Surrogate-model predictions

I4̄2d SiO₂(101) with a P6/mmm LaGa₂(0001) overlayer by surrogate r²SCAN+rVV10 (remark: this method failed a lab check: work of separation) -> work of separation per unit area 2.88 J/m2
Cmcm TiSi₂(001) with a P6₃/mmc Ti₂AlN(101̄0) overlayer by surrogate r²SCAN+rVV10 -> work of separation per unit area 1.9 J/m2
R3̄ MgPSe₃(0001) with a Fd3̄m HfMo₂(111) overlayer by surrogate r²SCAN+rVV10 (remark: this method failed a lab check: work of separation) -> work of separation per unit area 3.06 J/m2
P6₃mc InN(0001)A with a R3̄ CaSnF₆(011̄2) overlayer by surrogate r²SCAN+rVV10 -> work of separation per unit area 1.09 J/m2
F4̄3m CdSe(111)A with an I4/mmm In(101) overlayer by surrogate r²SCAN+rVV10 (remark: this method failed a lab check: work of separation) -> work of separation per unit area 0.74 J/m2
KBr(001)/Re(0001) interface by surrogate r²SCAN+rVV10 (remark: this method failed a lab check: a work of adhesion's change between two substrates) -> interface separation energy 0.47 J/m2
I4₁/amd ZrSiO₄(110) with a P4/mmm PdHg(101) overlayer by surrogate r²SCAN+rVV10 (remark: this method failed a lab check: work of separation) -> work of separation per unit area 0.54 J/m2
Fd3̄m CoCr₂O₄(100) with a Pm3̄m NbO(100) overlayer by surrogate r²SCAN+rVV10 (remark: this method failed a lab check: work of separation) -> work of separation per unit area 3.5 J/m2
P63/mmc Ti(0001) on Pm-3n Nb3Sn(111) by surrogate r²SCAN+rVV10 -> work of separation per unit area 4.21 J/m2
I4̄2m Cu₂WS₄(001) with a Pmc2₁ InGaN₂(010) [wurtzite (10-10)] overlayer by surrogate r²SCAN+rVV10 -> work of separation per unit area 0.52 J/m2
Ibam Ba₂ZnBi₂(010) with an Im3̄m K(110) overlayer by surrogate r²SCAN+rVV10 (remark: this method failed a lab check: work of separation) -> work of separation per unit area 0.38 J/m2
Pm3̄m LaAlO₃(100) with a P6₃/mmc TiSe(101̄0) overlayer by surrogate r²SCAN+rVV10 (remark: this method failed a lab check: work of separation) -> work of separation per unit area 1.37 J/m2
Pm-3m ScF3(100) on Pm-3m BaSnO3(110) by surrogate r²SCAN+rVV10 -> work of separation per unit area 2.04 J/m2
R-3m NaInS2(10-14) on F-43m ZnS(110) by surrogate r²SCAN+rVV10 -> work of separation per unit area 0.6 J/m2
F-43m ZnS(111)B on Fm-3m Cs2SnCl6(111) by surrogate r²SCAN+rVV10 -> work of separation per unit area 0.49 J/m2
P63/mmc PtSb(10-10) on Ibam Ba2ZnBi2(110) by surrogate r²SCAN+rVV10 (remark: this method failed a lab check: work of separation) -> work of separation per unit area 0.85 J/m2
P6₃/mmc PtSn(101̄1) with a Pm3̄m Ti₃AlN(110) overlayer by surrogate r²SCAN+rVV10 -> work of separation per unit area 4.41 J/m2
Fm-3m CoSi2(110) on I4/mcm Zr2Ni(110) by surrogate r²SCAN+rVV10 -> work of separation per unit area 4.12 J/m2
Pnma Ir2Si(010) on Fm-3m Ag(111) by surrogate r²SCAN+rVV10 -> work of separation per unit area 2.82 J/m2
LaScO₃(010)/CuZn(110) interface by surrogate r²SCAN+rVV10 (remark: this method failed a lab check: a work of adhesion's change between two substrates) -> interface separation energy 1.37 J/m2
R3̄m Bi₃Se₄(0001) with an I4/mmm TiAl₃(112) overlayer by surrogate r²SCAN+rVV10 -> work of separation per unit area 1.29 J/m2
Li₂O(111)/Tl(0001) interface by surrogate r²SCAN+rVV10 (remark: this method failed a lab check: a work of adhesion's change between two substrates) -> interface separation energy 0.39 J/m2
Pm3̄m HfIr₃(111) with a Ccce AuSn₄(010) overlayer by surrogate r²SCAN+rVV10 -> work of separation per unit area 2.78 J/m2
Fddd RuGa₂(001) with an Im3̄m Li(110) overlayer by surrogate r²SCAN+rVV10 (remark: this method failed a lab check: work of separation) -> work of separation per unit area 2.26 J/m2
P6₃/mmc Os(0001) with a Pm3̄m YZn(100) overlayer by surrogate r²SCAN+rVV10 -> work of separation per unit area 3.84 J/m2
Pm3̄m ZrRh₃(100) with a Pm3̄m ZrIr₃(100) overlayer by surrogate r²SCAN+rVV10 -> work of separation per unit area 6.56 J/m2
P6₃/mmc GaSe(0001) with a Fm3̄m Al(111) overlayer by surrogate r²SCAN+rVV10 (remark: this method failed a lab check: work of separation) -> work of separation per unit area 0.29 J/m2
C2/m NbTe₂(201̄) with a P6₃/mcm Zr₅Si₃(101̄1) overlayer by surrogate r²SCAN+rVV10 -> work of separation per unit area 1.93 J/m2
R3̄m KLaO₂(0001) with a Pm3̄m TiRe(111) overlayer by surrogate r²SCAN+rVV10 (remark: this method failed a lab check: work of separation) -> work of separation per unit area 0.64 J/m2
I4/mmm TiGa₃(112) with a Cmcm Hf₃AlN(021) overlayer by surrogate r²SCAN+rVV10 -> work of separation per unit area 3.19 J/m2
Fm3̄m PbS(100) with an I4̄ ZnIn₂Se₄(001) overlayer by surrogate r²SCAN+rVV10 -> work of separation per unit area 0.79 J/m2
Cmcm HfSi₂(010) with a P4/mmm FePt(100) overlayer by surrogate r²SCAN+rVV10 -> work of separation per unit area 5.12 J/m2